Estimated by a model fitted to DFT

cubic LuS(100) grown on bcc Na(100) was studied in surrogate r2SCAN+rVV10, where its interfacial work of separation equals 0.39 J/m².